formula & method & remark & electron barrier [eV] \\
\hline
La2Ni3 in contact with InAlP2 (001) & ML-r2SCAN with HSE06 band edges & this method failed a lab check & 0.7 \\
LaRh2 in contact with β-Ga2O3 (100) & ML-r2SCAN with HSE06 band edges & this method failed a lab check & 0.2 \\